Within ML-r2SCAN+U+rVV10, trigonal Ba3ZrO5 in P31, trigonal is found to have a modulus of rigidity (G) of 33.8 GPa.
Within ML-r2SCAN, orthorhombic LaO2 in Pnnm, orthorhombic is found to have a modulus of rigidity (G) of 40.3 GPa.
Within ML-HSE06, K12VCo3Ge2O18 in C2/c is found to have a modulus of rigidity (G) of 19.5 GPa.
Within ML-PBEsol, monoclinic Rb4Sr3MgB4O12 in Cc, monoclinic is found to have a modulus of rigidity (G) of 25.5 GPa.
Within ML-r2SCAN, tetragonal MnRhZn2 in P4/mmm, tetragonal is found to have a modulus of rigidity (G) of 65 GPa.
orthorhombic RbVO(TaO4) in P212121, orthorhombic was studied in ML-r2SCAN+U, where its modulus of rigidity (G) equals 29.6 GPa.
tetragonal SrZn4Si3 in P4/mmm, tetragonal was studied in ML-PBEsol, where its modulus of rigidity (G) equals 44.6 GPa.
orthorhombic HfNb2Si3 in Cmcm, orthorhombic was studied in ML-r2SCAN+rVV10, where its modulus of rigidity (G) equals 118 GPa.
monoclinic PaMoO4 in C2/c, monoclinic was studied in ML-r2SCAN+U, where its modulus of rigidity (G) equals 72 GPa.
tetragonal Hf3Ir4Al in P4/mmm, tetragonal was studied in ML-PBEsol, where its modulus of rigidity (G) equals 87 GPa.
Within ML-r2SCAN, Y3Ho2MgNi27 in Pc is found to have a modulus of rigidity (G) of 73 GPa.
Within ML-r2SCAN+rVV10, trigonal K2VSe2S in P-3, trigonal is found to have a modulus of rigidity (G) of 10.0 GPa.
Within ML-r2SCAN+rVV10, monoclinic RbNa3Ca6Cr4Te11Se3 in Cc, monoclinic is found to have a modulus of rigidity (G) of 15.9 GPa.
hexagonal Y3NiRhCuAl3 in P-6, hexagonal was studied in ML-r2SCAN, where its modulus of rigidity (G) equals 37.2 GPa.
Within ML-r2SCAN+rVV10, ErPO4 in I41/a is found to have a modulus of rigidity (G) of 90 GPa.
Within ML-r2SCAN+rVV10, tetragonal La2Zr3Bi4Ir9Rh in P-4m2, tetragonal is found to have a modulus of rigidity (G) of 60 GPa.